These calculated values have been blurred a little, so none is exact.

Within approximate r2SCAN meta-GGA, the energy to transfer the dopant from the In0.5Ga0.5As interior to the interface for interfacial B occupying Ga or In lattice sites in the In0.5Ga0.5As/InP(001) heterostructure (1.43 × 10¹⁴ atoms per square centimeter) comes to -0.12 eV.
Going by approximate r2SCAN meta-GGA, the energy to transfer the dopant from the Si0.5Ge0.5 interior to the interface for H_i at the Si0.5Ge0.5/Ge(001) heterointerface (1.55 × 10¹⁴ atoms per square centimeter) (remark: the alloy is an ordered stand-in) should be 0.1 eV.
If approximate r2SCAN meta-GGA is used for Br_i at the Ge/Si(110) heterointerface (0.8 × 10¹⁴ atoms per square centimeter) (remark: another sort of site lies lower), the resulting segregation energy relative to bulk silicon is -0.38 eV.
The approximate HSE06 hybrid DFT data give the segregation energy relative to bulk germanium for C in place of Ge or Si at the interface of Ge on Si(111) (1.95×10¹⁴ per cm²) as -0.23 eV.
Estimated energy to transfer the dopant from the AlAs interior to the interface for Sn in place of Al or Ga at the interface of AlAs on GaAs(001) (1.56×10¹⁴ per cm²) (approximate r2SCAN meta-GGA): about -0.04 eV.
When interfacial Cd occupying Ga or In lattice sites in the In0.25Ga0.75N/GaN(0001) heterostructure (2.85 × 10¹⁴ atoms per square centimeter) (remark: a nearly equal site gives another shift) is treated with approximate r2SCAN meta-GGA, the energy to transfer the dopant from the GaN interior to the interface is about -0.16 eV.
With the approximate HSE06 hybrid DFT functional, the segregation energy relative to bulk silicon for substitutional As on Ge or Si sites at the Si/Si0.75Ge0.25(001) heterointerface (1.66 × 10¹⁴ atoms per square centimeter) (remark: the alloy is an ordered stand-in) works out to about 0.00 eV.
